A fitted model's guesses for possibly hypothetical materials (not first-principles results):

With ML-r2SCAN+rVV10 with HSE06 band edges, we obtain for Al(111)/BiOCl(001) a Schottky barrier height for electrons of -0.1 eV. With ML-r2SCAN+rVV10, we obtain for glassy Si-La-O (cation ratio Si:La = 83:17) (remark: a learned potential made the glass) a ΔE<sub>f</sub> of -3.1 eV atom⁻¹. With ML-r2SCAN+rVV10, we obtain for monolayer SnO on Rh(111) a W<sub>ad</sub> (unrelaxed) of 2.3 J/m2. With ML-r2SCAN+rVV10, we obtain for CsUPo2 in P63/mmc a m<sub>e</sub>* of 0.4 mₑ. Calculations on Al<sub>0.875</sub>In<sub>0.125</sub>N/Ga<sub>0.625</sub>In<sub>0.375</sub>N on GaN(0001) with ML-HSE06 + SOC (remark: this method failed a lab check) yield an E<sub>c</sub>(In<sub>0.375</sub>Ga<sub>0.625</sub>N) - E<sub>c</sub>(In<sub>0.125</sub>Al<sub>0.875</sub>N) of -1.5 eV. Calculations on AlCo<sub>4</sub>CuSe<sub>8</sub> in F-43m with ML-r2SCAN yield a m<sub>e</sub>* of 0.8 mₑ. Calculations on NbO<sub>6</sub>SbSr in P-31c with ML-r2SCAN yield a m<sub>e</sub>* of 1.0 mₑ. Calculations on non-crystalline MoZr with ML-r2SCAN (remark: a learned potential made the glass; the modulus is about 15% above a fully relaxed glass's) yield a Young's modulus of elasticity of 91 GPa. Calculations on Ta(111) on top of BaMg<sub>2</sub>P<sub>2</sub>(0001) with ML-r2SCAN+rVV10 with HSE06 band edges (remark: this method failed a lab check) yield a Schottky barrier height for electrons of 0.1 eV. Calculations on the Sn<sub>3</sub>Ca–a-SiO<sub>2</sub> interface with ML-r2SCAN (remark: a learned potential made the glass; this method failed a lab check) yield an eWF of 3.4 eV. Calculations on MgSn in P4/mmm with ML-r2SCAN (remark: without LO-TO splitting) yield an ω<sub>max</sub>(Γ) of 201 cm^-1. With ML-r2SCAN+U+rVV10, we obtain for BrClMn<sub>2</sub>O<sub>2</sub> in Pmm2 a m<sub>e</sub>* of 0.9 mₑ. With ML-r2SCAN, we obtain for glassy SiB<sub>0.476</sub>C<sub>2.333</sub>N<sub>0.952</sub> (density 2.934 g/cm³) (remark: a learned potential made the glass) a DC dielectric constant of 12. With ML-r2SCAN with HSE06 band edges, we obtain for Tb on AlGaN2(000-1) (remark: this method failed a lab check; 4f levels left out) a Schottky barrier height for electrons of 1.6 eV. Calculations on NiP on AlGaAs2(001) with ML-r2SCAN yield a specific interfacial energy of 1.2 J/m2. With an ML model of the study of adsorption in HSE06+D4 (starting from r2SCAN's structures), we obtain for the HfNZr<sub>2</sub>(001) surface in Immm an E<sub>ads</sub>(H) from HSE06+D4 of -1.2 eV. Calculations on InSb<sub>0.1875</sub>As<sub>0.8125</sub>/InP on InP(001) with ML-HSE06 + SOC (remark: this method failed a lab check) yield an E<sub>c</sub>(InP) - E<sub>c</sub>(InAs<sub>0.8125</sub>Sb<sub>0.1875</sub>) of 0.4 eV. With ML-r2SCAN+U, we obtain for NbO<sub>20</sub>Ti<sub>11</sub> in Pmc2<sub>1</sub> a m<sub>e</sub>* of 8 mₑ. With ML-r2SCAN with HSE06 band edges, we obtain for a substitutional chlorine impurity at the oxygen site (Cl<sub>O</sub>) in CK<sub>2</sub>O<sub>3</sub> in C2/c (in the growth that favours it most) (remark: further charges may be stable) a defect formation energy with E<sub>F</sub> halfway between the VBM and CBM of 3.1 eV. Calculations on Hf<sub>8</sub>In<sub>3</sub>MoN<sub>4</sub> in Pm-3m with ML-r2SCAN yield a G-modulus of 93 GPa. Calculations on glassy Se-Te-Sb (30 at.% Te and 17 at.% Sb, balance Se) with ML-r2SCAN (remark: a learned potential made the glass) yield a DC dielectric constant of 28. Calculations on AlC<sub>4</sub>NSi<sub>4</sub> in Pmn2<sub>1</sub> with ML-r2SCAN (remark: without LO-TO splitting) yield an ω<sub>max</sub>(Γ) of 943 cm^-1. Calculations on Co<sub>2</sub>Nb<sub>2</sub>SbSi in I-42d with ML-G0W0 with spin-orbit coupling yield an estimated E<sub>g</sub> of 0.6 eV. With ML-r2SCAN+rVV10, we obtain for SrGa2B2O7 in I222 a m<sub>e</sub>* of 0.5 mₑ. Calculations on a-Tm<sub>2</sub>O<sub>3</sub> on WSe<sub>2</sub> monolayer with ML-r2SCAN with hybrid band edges (remark: a learned potential made the glass; this method failed a lab check; 4f levels left out) yield an electron injection barrier of 2.5 eV. With ML-r2SCAN with HSE06 band edges, we obtain for PdGa on 6H-SiC(0001) (remark: this method failed a lab check) a Schottky barrier height for electrons of 1.4 eV. With ML-r2SCAN+rVV10, we obtain for melt-quenched amorphous Ta-Zr-Hf-Lu-O (cation ratio Ta:Zr:Hf:Lu = 42:27:16:15) (remark: a learned potential made the glass) a ΔE<sub>f</sub> of -3.4 eV atom⁻¹. With ML-r2SCAN+rVV10, we obtain for Cu as a dilute alloying solute in P in Cmce a solution energy referenced to the solute's elemental chemical potential of 1.0 eV. Calculations on Fm-3m Mg2Ge(111) on I41/amd CaCrO4(110) with ML-r2SCAN+rVV10 with HSE06 band edges yield an E<sub>v</sub>(Mg<sub>2</sub>Ge) - E<sub>v</sub>(CaCrO<sub>4</sub>) of 3.2 eV. Calculations on Ta(110)/PbO(001) with ML-r2SCAN+rVV10 with HSE06 band edges yield a Schottky barrier height for electrons of 0.5 eV. With ML-HSE06 + SOC, we obtain for Al0.375Ga0.625Sb/GaAs0.6875Sb0.3125 on InP(001) (remark: this method failed a lab check) an E<sub>c</sub>(GaAs<sub>0.6875</sub>Sb<sub>0.3125</sub>) - E<sub>c</sub>(Al<sub>0.375</sub>Ga<sub>0.625</sub>Sb) of -0.6 eV. With ML-r2SCAN, we obtain for Cr<sub>2</sub>Dy<sub>3</sub>Ga<sub>9</sub>PtRh<sub>4</sub> in I-4 a ΔH<sub>f</sub> of -0.7 eV atom⁻¹.